These calculated values have been blurred a little, so none is exact

1. WSe2 [P63/mmc], Fe_int(+1), bulk 2H, unpaired electrons: 3: approximate r2SCAN rate-limiting migration barrier (within the (0 0 1) plane) 0.08 eV
2. Si2N2O [Cmc21], interstitial H and the Si monovacancy on neighbouring sites: approximate HSE06 (remark: v_Si–H_i(-3) may not be converged; the host may rearrange around v_Si(-2); v_Si can rearrange into a lower defect) binding energy (positive if they attract) (v_Si(-2) + H_i(-1) → v_Si–H_i(-3)) 4.44 eV
3. β-Ga2O3, Ga vacancy as a nearest neighbour of S at a site normally held by O: approximate HSE06 (remark: S_O–v_Ga(+5) may not be converged; S_O–v_Ga can rearrange into a lower defect; S_O(+4) may not be converged; the host may rearrange around S_O(+4); v_Ga(+2) can rearrange into a lower defect; the host may rearrange around v_Ga(+2); v_Ga can rearrange into a lower defect) complex binding energy with E_F at the host's own trapped hole's level 7.09 eV
4. ferroelectric orthorhombic HfO2, single Sc atom replacing Hf and La at a site normally held by Hf on neighbouring sites: approximate HSE06 (remark: the host may rearrange around La_Hf–Sc_Hf(+2); the host may rearrange around La_Hf–Sc_Hf(+1)) +2/+1 thermodynamic level (from VBM) 0.12 eV